Predictions of a model fitted to DFT (not simulated directly)

ML-DFT-r2SCAN gives the Nb3Ir/Si (111) interface, with segregated Pt an interface energy per unit area of -0.1 J/m².
ML-DFT-r2SCAN gives the Mo2N/GaN (000-1) interface an interface energy per unit area of 1.2 J/m².
ML-DFT-r2SCAN predicts that V3Ge on AlSb(001) has an interface energy per unit area of 1.2 J/m².
ML-DFT-r2SCAN predicts that the CaSi/diamond (111) interface has an interface energy per unit area of 3.2 J/m².
ML-DFT-r2SCAN gives the ZrB12/Ga2AsSb (001) interface an interface energy per unit area of 1.4 J/m².
ML-DFT-r2SCAN gives the PtGe2/diamond (001) interface an interface energy per unit area of 4.1 J/m².
ML-DFT-r2SCAN gives the HfRu/InP (001) interface an interface energy per unit area of 0.6 J/m².
ML-DFT-r2SCAN gives the Zr2Pd/4H-SiC (000-1) interface an interface energy per unit area of 1.0 J/m².
ML-DFT-r2SCAN predicts that the TiC/InGaAs2 (001) interface has an interface energy per unit area of 0.8 J/m².
ML-DFT-r2SCAN gives the HfRu/ZnO (0001) interface an interface energy per unit area of -1.4 J/m².
ML-DFT-r2SCAN gives the Cu2Sb/ZnO (000-1) interface an interface energy per unit area of 0.9 J/m².
ML-DFT-r2SCAN predicts that the PtTe2/ZnO (000-1) interface has an interface energy per unit area of 1.1 J/m².
ML-DFT-r2SCAN gives the Ti2Pd3/3C-SiC (001) interface an interface energy per unit area of 1.2 J/m².
ML-DFT-r2SCAN predicts that Be4B on BAs(110) has an interface energy per unit area of 1.7 J/m².
ML-DFT-r2SCAN predicts that the ZrVSi/3C-SiC (001) interface has an interface energy per unit area of 2.0 J/m².
ML-DFT-r2SCAN predicts that the ZrRu2/Ga2AsP (001) interface has an interface energy per unit area of 0.2 J/m².
ML-DFT-r2SCAN gives the LaTe/GaAs (110) interface an interface energy per unit area of 0.2 J/m².
ML-DFT-r2SCAN predicts that the BaSi/AlGaN2 (0001) interface has an interface energy per unit area of 1.1 J/m².
ML-DFT-r2SCAN gives the RhSn2/GaN (0001) interface an interface energy per unit area of 1.6 J/m².
ML-DFT-r2SCAN predicts that the ScIn3/c-BN (001) interface has an interface energy per unit area of 3.2 J/m².
ML-DFT-r2SCAN gives NbH2 on 4H-SiC(000-1) an interface energy per unit area of 1.2 J/m².
ML-DFT-r2SCAN gives the V/Ge (111) interface an interface energy per unit area of 0.2 J/m².
ML-DFT-r2SCAN predicts that VH2 on Si(111), with segregated Ge has an interface energy per unit area of 0.9 J/m².
ML-DFT-r2SCAN gives the La/c-BN (110) interface an interface energy per unit area of 1.9 J/m².